Surrogate-model predictions

| crystal | space group | case | functional | remark | result |
|---|---|---|---|---|---|
| alpha-quartz GeO2 | P3121 | complex of substitutional C on the O site and Sc at a site normally held by Ge at nearest-neighbour separation | surrogate HSE06 | - | Fermi-level-dependent binding energy at the conduction band's bottom -1.62 eV |
| 2H-WS2 | P63/mmc | nearest-neighbor pair of Fe at a W site and an As atom occupying a W site | estimated HSE06 | - | binding energy (positive if they attract) (between neutral defects) -0.02 eV |
| hexagonal BN | - | Ge_B-Si_B pair | ML-estimated HSE06 | - | binding energy of the pair in charge state +1 0.26 eV |
| diamond | - | complex of B replacing a C atom and a Cl_C substitution | surrogate HSE06 | shallow levels aren't counted | location of ε(+1/0) above the valence band edge 3.35 eV |
| alpha-Al2O3 | R-3c | Ge substituting for Al as a nearest neighbour of one Be atom in place of a host Al atom | ML-HSE06 | - | binding energy associated with Be_Al(-1) + Ge_Al(-1) → Be_Al–Ge_Al(-2) -0.25 eV |
| Hf0.5Zr0.5O2 in hafnia's polar orthorhombic form, with Hf and Zr in alternate (001) planes | - | nearest-neighbor pair of a Mg_Hf substitution and iron on the zirconium site | ML-estimated HSE06 | - | binding energy (positive if they attract) (Fe_Zr(0) + Mg_Hf(-1) → Fe_Zr–Mg_Hf(-1)) 0.62 eV |
| silicon | - | chlorine interstitial next to a vanadium interstitial | estimated HSE06 hybrid DFT | - | binding energy (positive if they attract) (Cl_i(0) + vanadium_i(0) → Cl_i–vanadium_i(0)) 1.41 eV |
| Si2N2O | Cmc21 | interstitial Cl atom with an extra Cl atom between lattice sites as its nearest neighbour | ML-estimated HSE06 | shallow levels aren't counted | +1/0 thermodynamic level (from VBM) 1.54 eV |